Calculated results with some random noise added

Within approximate HSE06, F on O's site next to interstitial H in polar orthorhombic HfO2 is found to have a complex binding energy, F_O(-1) + H_i(-1) → F_O–H_i(-2) of 0.21 eV.
Fluorine replacing an oxygen atom in HfZrO4 [Pc] (an ordered alloy) was studied in approximate HSE06, where its ε(+1/0) − E_V equals 5.44 eV.
Mg on Ga's site next to a vacancy of Ga in monoclinic Ga2O3 was studied in approximate HSE06 (remark: Mg_Ga–v_Ga(+1) can rearrange into a lower defect; the host may rearrange around Mg_Ga–v_Ga(+1); Mg_Ga–v_Ga can rearrange into a lower defect; v_Ga(+1) can rearrange into a lower defect; the host may rearrange around v_Ga(+1); v_Ga can rearrange into a lower defect), where its reaction energy gain for Mg_Ga(0) + v_Ga(+1) → Mg_Ga–v_Ga(+1) equals 0.43 eV.